Within ML-DFT (r2SCAN), Sc2Cu17 [R-3m] is found to have a mean phonon frequency of 167 cm-1.

Hf2GeO2 [P-1] was studied in ML-DFT (r2SCAN), where its mean phonon frequency equals 265 cm-1.

KHO2 [Cmcm] was studied in ML-DFT (r2SCAN), where its mean phonon frequency equals 626 cm-1.

ZnSe2O7 [Fdd2] was studied in ML-r²SCAN+U, where its mean phonon frequency equals 396 cm-1.